Surrogate-model predictions

| Formula | Symmetry | System | Theory | Remark | Result |
|---|---|---|---|---|---|
| 3C-silicon carbide | F4̄3m | N_C-Cl_C | ML-predicted HSE06 | - | binding energy (positive if they attract) (between neutral defects) 0.19 eV |
| ZnO (zinc(II) oxide) | - | vacancy-assisted diffusion of substitutional rhenium on zinc sites, charge state +1 | ML-r2SCAN | - | migration barrier 1.95 eV |
| monoclinic hafnium dioxide | - | Cuᵢ-Ti_Hf | ML-estimated HSE06 | - | binding energy (positive if they attract) (Ti_Hf(0) + Cu_i(+2) → Ti_Hf–Cu_i(+2)) 0.39 eV |
| GaAs (gallium(III) arsenide) | - | v_Ga-Ba_Ga | ML-predicted HSE06 | - | binding energy (positive if they attract) (Ba_Ga(0) + v_Ga(0) → Ba_Ga–v_Ga(0)) 1.68 eV |
| GaN (gallium(III) nitride) | - | Beᵢ-v_Ga | ML-predicted HSE06 | shallow levels aren't counted | transition level below conduction band (+2/+1) 3.18 eV |
| monoclinic zirconium oxide | - | Si_Zr-Si_O | ML-predicted HSE06 | shallow levels aren't counted | transition level above valence band (+2/0) 3.25 eV |
| hafnon (hafnium orthosilicate) | - | Mg_Si-C_O | ML-HSE06 | - | binding energy (positive if they attract) (C_O(+2) + Mg_Si(-2) → C_O–Mg_Si(0)) 2.8 eV |
| alpha-quartz SiO2 | P3221 | Sb on Si's site next to interstitial Na | estimated HSE06 | shallow levels aren't counted | transition level above valence band (0/-2) 7.08 eV |
| ceria (cerium(IV) oxide) | - | Hᵢ-v_Ce | surrogate HSE06 | - | binding energy (positive if they attract) (v_Ce(-4) + H_i(+1) → v_Ce–H_i(-3)) 1.89 eV |
| diamond cubic Si | Fd-3m | Zn on Si's site next to interstitial Cl | ML-predicted HSE06 | - | binding energy (positive if they attract) (Zn_Si(0) + Cl_i(+1) → Zn_Si–Cl_i(+1)) 1.24 eV |
| ordered Hf₀.₅Zr₀.₅O₂ | Pc | Oᵢ-B_Zr, an ordered alloy | surrogate HSE06 | - | binding energy (positive if they attract) (between neutral defects) 1.28 eV |
| alpha-aluminium oxide | - | F_O-Ca_Al | ML-estimated HSE06 | shallow levels aren't counted | transition level above valence band (+2/+1) 0.27 eV |
| AlN (aluminum nitride) | - | Ge_Al-Ag_Al | ML-predicted HSE06 | - | binding energy (positive if they attract) (between neutral defects) 4.72 eV |
| C | Fd-3m | Al on C's site next to interstitial Cl | ML-predicted HSE06 | shallow levels aren't counted | transition level above valence band (+2/+1) 0.14 eV |
| C-type scandium(III) oxide | - | K_Sc-C_O | ML-predicted HSE06 | shallow levels aren't counted | transition level above valence band (-3/-4) 4.59 eV |